Learned estimates of DFT results for known or invented materials (not simulated directly).

We ran ML-PBEsol+SOC on Hf3Al2Zn3Ga4 (space group Pa-3) and found that its electrical resistivity at 300 K is 21.3 uOhm cm.
We ran ML-HSE06+SOC on the MgS0.875Se0.125/In0.5Al0.25Ga0.25As0.25P0.75 interface, (001) orientation, at the in-plane lattice constant of GaAs (remark: this method failed a lab check) and found that its band offset CBM(In0.5Al0.25Ga0.25As0.25P0.75) − CBM(MgS0.875Se0.125) is -0.31 eV.
When GdZrVO6 (space group P42nm) is calculated with ML-HSE, the electronic dielectric constant is 5.22.
We ran ML-HSE06+SOC on the Si0.03125Ge0.875Sn0.09375/ZnS0.375Se0.3125Te0.3125 interface, (001) orientation, at the in-plane lattice constant of Si0.5Ge0.5 (remark: this method failed a lab check) and found that its band offset VBM(Si0.03125Ge0.875Sn0.09375) − VBM(ZnS0.375Se0.3125Te0.3125) is 1.30 eV.
When the Al3Mg9S16 (111) surface (space group P-4m2, no. 115) is calculated with ML-r²SCAN, the surface energy is 0.47 J/m².
When CsF8Np (space group P4/nmm, no. 129) is calculated with ML-HSE, the estimated E_gap is 3.19 eV.
When a film of HfRh3 on zinc oxide (0001) is calculated with ML-r²SCAN, the interfacial energy σ is -0.78 J/m².
When Li on Zn's site in Zn2SeS (space group P3m1) is calculated with ML-HSE (remark: further charges may be stable), the ε(0/-1) − E_v is 0.09 eV.
We ran ML-r²SCAN on a film of Ir2Si on aluminum antimonide (110) and found that its interfacial energy σ is 0.38 J/m².
When Hg0.5Cd0.25Mg0.25Se/In0.375Ga0.625As0.3125Sb0.6875 on GaSb(110) is calculated with ML-HSE06+SOC (remark: this method failed a lab check), the band offset CBM(In0.375Ga0.625As0.3125Sb0.6875) − CBM(Hg0.5Cd0.25Mg0.25Se) is 0.46 eV.
We ran ML-HSE on Cl2FMgNa (space group R-3m, no. 166) and found that its estimated E_gap is 6.80 eV.
We ran ML-r²SCAN with HSE06 band edges on a vacant Cd site (VCd) in CdNaP (space group P4/nmm, no. 129) (remark: further charges may be stable) and found that its ε(0/-1) − E_v is 0.08 eV.
We ran ML-r²SCAN on GaPt5Zn4 (space group Cmmm, no. 65) and found that its plasma energy ħω_p is 6.91 eV.
When AsAtCd2O4 (space group C2/c, no. 15) is calculated with ML-r²SCAN, the CBM effective mass is 0.223 m₀.
When Bi vacancy hopping in BBi3Ge2InK3 (space group I-42d, no. 122) (path: the easiest) is calculated with ML-r²SCAN on a learned potential's paths, the diffusion energy barrier is 0.79 eV.
We ran ML-r²SCAN+rVV10 on Zr4GeTe5 (space group C2/m) and found that its estimated E_gap is 0.00 eV.